1. monoclinic Br18Fe6Na4Os2S3 (space group Cc, No. 9): ML-r²SCAN+rVV10 estimated band gap 0.62 eV
2. Ba4ZnNi6Sn8Pd (space group P-4m2): ML-r²SCAN estimated band gap 0.00 eV
3. orthorhombic titanium trialuminide (space group Cmcm, No. 63): ML-r²SCAN estimated band gap 0.00 eV
4. orthorhombic Ba2OSb2Sr2 (space group Pnma, No. 62): ML-r²SCAN+rVV10 estimated band gap 1.02 eV